{"formula": "RuZr3Sb5", "sg": "P6/mmm", "xc": "ML-r2SCAN", "incompressibility [GPa]": 95}
{"formula": "ZrS(001)/Cu(110) stack, coincidence cell 3", "xc": "ML-r2SCAN+rVV10", "remark": "this method failed a lab check", "work of interfacial separation [J/m2]": 1.45}
{"formula": "Hf7Zn3In3Ga7N4", "sg": "Cmmm", "xc": "ML-PBEsol", "predicted band-gap energy [eV]": 0.00}
{"formula": "Sr2Ni4InSn3", "sg": "P-4m2", "xc": "ML-r2SCAN", "ΔEf [eV/atom]": -0.38}
{"formula": "ScIrSn", "sg": "Cmcm", "xc": "ML-r2SCAN", "resistivity ρ at 300 K [μΩ cm]": 38.7}
{"formula": "Zn(0001)–Sr-terminated SrHfO3(101) (orthorhombic perovskite structure) interface", "xc": "ML-r2SCAN+rVV10", "remark": "this method failed a lab check", "work of separation (WoS) [J/m2]": 0.90}
{"formula": "Li2SiS3(100) surface", "sg": "Cmc2_1", "case": "from the bulk band edges", "xc": "ML-r2SCAN", "E_vac − E_VBM [eV]": 6.10}
{"formula": "tungsten disulphide (WS2)", "sg": "R3m", "case": "V_S center", "xc": "ML-r2SCAN+rVV10 with HSE06 band edges", "remark": "further charges may be stable", "(0/1−) defect level above the top of the valence band [eV]": 1.07}
{"formula": "Pd(001) on CaWO4(001) (scheelite structure)", "xc": "ML-r2SCAN+rVV10 with HSE06 band edges", "Schottky barrier to the conduction band [eV]": 1.73}
{"formula": "LiAlSiTe4", "sg": "Pm", "xc": "ML-r2SCAN+rVV10", "ΔEf [eV/atom]": -0.46}
{"formula": "Al3Ga/a-ZrO2", "xc": "ML-r2SCAN", "remark": "a learned potential made the glass; this method failed a lab check", "effective gate work function φm,eff [eV]": 3.69}
{"formula": "Sr4GeP4", "sg": "P-43n", "xc": "ML-r2SCAN+rVV10", "effective mass of a hole (m*h) [mₑ]": 1.30}
{"formula": "KBiP2S6", "sg": "P2_1", "xc": "ML-HSEsol", "predicted band-gap energy [eV]": 3.06}
{"formula": "In0.9375Al0.0625As/In0.75Ga0.25P0.375Sb0.625 on GaSb(001)", "xc": "ML-HSE06 + spin-orbit coupling", "remark": "this method failed a lab check", "conduction band step from In0.9375Al0.0625As to In0.75Ga0.25P0.375Sb0.625 [eV]": 0.43}
{"formula": "AgRu2(PO4)3", "sg": "C2", "xc": "ML-r2SCAN+U and HSE06", "ion-clamped dielectric constant": 4.53}
{"formula": "Eu2Ti2O7", "sg": "Fd-3m", "xc": "ML-r2SCAN", "predicted band-gap energy [eV]": 0.31}